Predictions of a model fitted to DFT for known or invented materials (not first-principles results)

We ran ML-r²SCAN+rVV10 with HSE06 band edges on a film of W₂C(101) (Pbcn) on Al₅C₃N(0001) (P6₃/mmc) (remark: this method failed a lab check) and found that its electron Schottky barrier is 0.61 eV.
When the silicon–cerium anti-site defect pair in CoCeSi₂ [No. 63] (charge: 0) is calculated with ML-r2SCAN, the antisite pair formation energy (nearby sites) is 4.32 eV.
We ran ML-r2SCAN on a dilute Rh impurity in Ti [No. 194] and found that its heat of solution with respect to the pure elemental solute is -0.89 eV.
When a dilute Al impurity in Cr [No. 229] is calculated with ML-r2SCAN, the heat of solution with respect to the pure elemental solute is -0.40 eV.
We ran ML-HSE06 on K7P(SO4)6 [R-3] and found that its optical permittivity ε_opt is 2.21.
We ran ML-r2SCAN on In2Ga2Rh3Au4 [R-3m] and found that its Drude plasma frequency is 5.18 eV.
We ran ML-r2SCAN on AlNi₂Tb₂ [No. 15] and found that its bulk resistivity at room temperature is 51 uOhm cm.
When PtPd₅Mg₂ [No. 55] is calculated with ML-r2SCAN, the modulus of rigidity is 49 GPa.